Properties predicted by machine learning for real and hypothetical materials (not first-principles results).

compound; symmetry; case; method; remark; (0/+) level relative to the valence band maximum [eV]
Ba2TiSi2O8; P4bm; Cl on O's site; ML-DD-RSH-CAM; further charges may be stable; 5.09